Estimated by a model fitted to DFT

compound; functional; remark; interfacial work of separation [J/m^2]
Pnma SrRuO3(010) on Pm-3m NbRh3(100); ML-estimated r2SCAN+rVV10; -; 4.4
TiN(001) on a SnO2-terminated BaSnO3(001) substrate; ML-estimated r2SCAN+rVV10; this method failed a lab check: a work of adhesion's change between two substrates; 2.1